Ga0.6875In0.3125As–AlSb0.375As0.625 heterointerface, strained to GaAs0.25P0.75 (001) | ML-HSE06+SOC (remark: this method failed a lab check) | conduction-band edge of AlAs0.625Sb0.375 above that of In0.3125Ga0.6875As -0.09 eV